Q: What does ML-DFT (r2SCAN) give for Ba7Al7In14GaW2 (Pmmm)?
A: The plasma frequency is 2.42 eV.

Q: What does ML-DFT (r2SCAN) give for CeNi4Ga (Cmmm)?
A: The plasma frequency is 3.04 eV.

Q: What does ML-DFT (r2SCAN) give for AuAgTa6 (Pm-3)?
A: The plasma frequency is 3.61 eV.

Task: estimate the ML-DFT (r2SCAN) result for Bi2CuSe4 (Fd-3m).
Answer: plasma frequency 2.13 eV

Task: estimate the ML-DFT (r2SCAN) result for CaSr3Ba3 (C2/m).
Answer: plasma energy in r2SCAN 1.32 eV

Task: estimate the ML-DFT (r2SCAN) result for La3Y2Ti4Ge5Pt6 (P63/mmc).
Answer: plasma frequency 1.78 eV

Q: What does ML-r2SCAN+rVV10 give for InBi4 (Pmna)?
A: The plasma frequency is 4.64 eV.

Q: What does ML-r2SCAN+rVV10 give for PtRuSb2 (I-42d)?
A: The plasma frequency is 3.36 eV.

Q: What does ML-DFT (r2SCAN) give for AlBa2Sb3O12 (R-3m)?
A: The plasma frequency is 0.96 eV.

Q: What does ML-r2SCAN+rVV10 give for Bi4InSr (Cmcm)?
A: The plasma frequency is 4.54 eV.

Task: estimate the ML-DFT (r2SCAN) result for AlZnLa2 (Fm-3m).
Answer: plasma frequency 3.34 eV

Q: What does ML-DFT (r2SCAN) give for Sn14Ga7Al3Sr2Ba4 (R3m)?
A: The plasma frequency is 2.08 eV.

Task: estimate the ML-DFT (r2SCAN) result for ZnNiGe (F-43m).
Answer: plasma frequency 8.13 eV

Q: What does ML-DFT (r2SCAN) give for Co8Zn2YCa (R-3m)?
A: The plasma frequency is 3.92 eV.

Task: estimate the ML-DFT (r2SCAN) result for CaPt3B2 (P6/mmm).
Answer: plasma frequency 4.90 eV

Task: estimate the ML-DFT (r2SCAN) result for ScBa3 (I4/mmm).
Answer: plasma frequency 1.68 eV